compound & method & remark & work of separation [J/m2] \\
\hline
BaAg5(10-10)/OsP2(010) stack & ML-r²SCAN+rVV10 & this method failed a lab check & 1.7 \\
Pm-3m KMgF3(110) on R-3m KLaO2(10-14), fit 2 & ML-r²SCAN+rVV10 & this method failed a lab check & 0.4 \\
hexagonal GaN(10-10)/tetragonal HfO2(101) stack & ML-r²SCAN+rVV10 & this method failed a lab check & 1.5 \\
I41/amd Sn(100) on P43212 Cu2S(100) & ML-r²SCAN+rVV10 & this method failed a lab check & 0.8 \\
Zr3GeO8(101)/BiScO3(010) stack & ML-r²SCAN+rVV10 & this method failed a lab check & 2.0 \\
LaRu2(100)/BiOF(001) stack & ML-r²SCAN+rVV10 & this method failed a lab check & 1.4 \\
ZrRu(110)/CuGaSe2(103) stack, lattice match 2 & ML-r²SCAN+rVV10 & this method failed a lab check & 2.5 \\
Pnma SrCO3(001) on Cmc21 BaZnF4(110) & ML-r²SCAN+rVV10 & this method failed a lab check & 1.0 \\
P6/mmm YSi2(10-10) on R-3m Bi2Se3(0001) & ML-r²SCAN+rVV10 & this method failed a lab check & 0.4 \\
TaAs(001)/CuGaS2(101) stack & ML-r²SCAN+rVV10 & this method failed a lab check & 2.7 \\
Im-3m W(110) on Fm-3m LaBi(100) & ML-r²SCAN+rVV10 & this method failed a lab check & 2.4 \\
TiO2(112) [I4_1/amd]/LaSn3(100) stack & ML-r²SCAN+rVV10 & this method failed a lab check & 1.3 \\
Fm-3m Xe(111) on Pa-3 RuTe2(100) & ML-r²SCAN+rVV10 & this method failed a lab check & 0.2 \\
rhombohedral Al2O3(0001)/ZrS3(001) stack, lattice match 2 & ML-r²SCAN+rVV10 & this method failed a lab check & 0.4 \\
KF(100)/PbSe(100) stack & ML-r²SCAN+rVV10 & this method failed a lab check & 0.3 \\
GdSb(100)/Cu3NbS4(100) stack & ML-r²SCAN+rVV10 & this method failed a lab check & 0.9 \\
TbHg(111)/CuPN2(101) stack & ML-r²SCAN+rVV10 & this method failed a lab check & 3.6 \\
Fm-3m ZrC(100) on R-3c Al2O3(0001) & ML-r²SCAN+rVV10 & this method failed a lab check & 1.4 \\
BaSe(100)/ferroelectric orthorhombic ZrO2(210) stack & ML-r²SCAN+rVV10 & this method failed a lab check & 0.9 \\
BaF2(111)/Ca3WO6(10-1) stack & ML-r²SCAN+rVV10 & this method failed a lab check & 1.0 \\
Cmcm ZrSi2(010) on P-4m2 InGaP2(100) [zincblende (110)] & ML-r²SCAN+rVV10 & this method failed a lab check & 2.1 \\
cubic ZnS(110)/TaBO4(110) stack & ML-r²SCAN+rVV10 & this method failed a lab check & 0.5 \\
Nb5Te4(100)/ScAlO3(110) stack & ML-r²SCAN+rVV10 & this method failed a lab check & 0.5 \\
MgO(100)/Ni2In3(01-11) stack & ML-r²SCAN+rVV10 & this method failed a lab check & 0.7 \\
Im-3m Na(100) on P212121 Rb2S5(001) & ML-r²SCAN+rVV10 & this method failed a lab check & 1.2 \\
PbF2(110)/cubic TaN(100) stack & ML-r²SCAN+rVV10 & this method failed a lab check & 1.5 \\
IrO2(100)/SrP(10-10) stack & ML-r²SCAN+rVV10 & this method failed a lab check & 2.8 \\
Sm2O2S(0001)/InGaSb2(100) [zincblende (110)] stack & ML-r²SCAN+rVV10 & this method failed a lab check & 0.4 \\
CaTe(100)/MoSe2(0001) stack & ML-r²SCAN+rVV10 & this method failed a lab check & 0.3 \\
K(110)/MnPt(001) stack & ML-r²SCAN+rVV10 & this method failed a lab check & 1.5 \\
CsN3(112)/HfSe2(0001) stack & ML-r²SCAN+rVV10 & this method failed a lab check & 0.2 \\
Sb(0001)/zinc-blende MgS(100) stack & ML-r²SCAN+rVV10 & this method failed a lab check & 0.3 \\